Machine-learning estimates for known or invented materials (not first-principles results).

Q: What does ML-r2SCAN+rVV10 give for amorphous Si54Na23Ta23 oxide (remark: a learned potential made the glass)?
A: The formation energy E_f is -2.88 eV per atom.

Task: estimate the ML-r²SCAN result for the (1 0 0) face of BeSeO3 (No. 61).
Answer: E_vac − E_VBM 7.23 eV

Task: estimate the ML-r²SCAN result for Ca8GaSi11Pd4Ru8 (No. 6).
Answer: plasma frequency ωp 2.68 eV

Q: What does ML-HSE give for lithium at the calcium position in Ca3Ga2N4 (No. 15) (remark: further charges may be stable)?
A: The trap level Et − Ev (-1/0) is 0.12 eV.

Task: estimate the ML-r²SCAN result for HfSn3F12 (Fmm2) (remark: without LO-TO splitting).
Answer: maximum zone-center phonon frequency (no LO-TO splitting) 627 1/cm

Task: estimate the ML-r2SCAN with HSE06 band edges result for ZrB12 on Ga2AsSb(001) (remark: this method failed a lab check).
Answer: n-type Schottky barrier 0.05 eV

Q: What does ML-r2SCAN+rVV10 with HSE06 band edges give for Pm-3m Ni3Si(110) on Fm-3m MgO(100), fit 2 (remark: this method failed a lab check)?
A: The n-type Schottky barrier is 3.13 eV.

Q: What does ML-r2SCAN+rVV10 give for La8As3TeO4 (P4/mmm)?
A: The plasma frequency ωp is 3.18 eV.